Surrogate-model predictions

{"formula": "monoclinic HfO2", "sg": "P21/c", "case": "Ta on Hf's site next to W on Hf's site", "xc": "ML-HSE", "binding energy of the complex (Fermi level at the host's own trapped hole's level, positive = bound) [eV]": -0.27}